Surrogate-model predictions

{"compound": "Fm-3m Co(100) on Pm-3n W(110)", "method": "ML-estimated r2SCAN+rVV10", "work of separation [J m⁻²]": 5.1}
{"compound": "body-centered cubic tungsten(110) covered by Ta3B2(110)", "method": "ML-estimated r2SCAN+rVV10", "work of separation [J m⁻²]": 7.2}